* Li<sub>3</sub>S<sub>6</sub>SbSr<sub>2</sub> (C2/m, no. 12): ML-r²SCAN formation energy -1.4 eV per atom
* Al<sub>2</sub>BaGeS (I4mm, no. 107): ML-r²SCAN formation energy -0.9 eV per atom
* C<sub>3</sub>Nb<sub>3</sub>Y (P-3m1, no. 164): ML-r²SCAN formation energy -0.6 eV per atom
* B<sub>2</sub>GaNi<sub>5</sub>Sc<sub>2</sub> (P-1, no. 2): ML-r²SCAN formation energy -0.5 eV per atom